Estimated by a model fitted to DFT

Pt(001) in contact with cuprite-type Cu2O(111) was studied in estimated r2SCAN+rVV10 (remark: this method failed a lab check: a work of adhesion's change between two substrates), where its work of separation W_sep equals 2.53 J m⁻².

CuGaS2(101)/TcP3(100) was studied in estimated r2SCAN+rVV10, where its work of separation W_sep equals 0.84 J m⁻².